Every entry in this file is a machine-learned estimate of what the listed functional would return, not a calculated or measured result. Some random noise has been added.

The surrogate hybrid DFT (HSE06) value of the total vacancy-dopant binding energy for a vacancy decorated with three In and one Ge on adjacent substitutional sites in diamond cubic elemental silicon (Fd-3m, No. 227) (remark: all defects neutral) is 5.2 eV.
Within surrogate DFT (r2SCAN), the best-site segregation energy for an extra zirconium atom between lattice sites sitting between the Eu film and the Si (001) surface (remark: an idealized interface) comes to -3.8 eV.
For the Mo (110)/LaScO₃ (100) junction incorporating carbon impurities at 9.8e14 cm⁻² (remark: not checked against measurements), the work of adhesion (energy per area to part the interface into relaxed surfaces, leaving the impurity where the energy is lower) expected from surrogate DFT (r2SCAN) is about 0.6 J/m2.
System: Ag on Be's site next to Sb on O's site in wurtzite BeO (P63mc); functional: surrogate hybrid DFT (HSE06); complex binding energy (positive if bound) for neutral pair from neutral constituents: 3.0 eV.
What does surrogate DFT (r2SCAN) give for the interface segregation energy of an extra sodium atom between lattice sites sitting between the Zn film and the SiGe (001) surface (remark: an idealized interface)? -1.6 eV.
According to surrogate hybrid DFT (HSE06), the binding energy (positive if they attract) (between neutral defects) for the (Li(In) + Ba(In)) complex in cubic indium oxide equals about 0.0 eV.
Density functional theory with surrogate hybrid DFT (HSE06) puts the association energy (isolated defects minus complex) for neutral defects for the Co_Ge–Au_i complex in α-germanium at 1.28 eV.
Modelling the antimony–nickel complex (Sb_Se–Ni_i) in 2H-tungsten(IV) selenide with surrogate hybrid DFT (HSE06), one finds that the binding energy (positive if they attract) (between neutral defects) is about 1.7 eV.
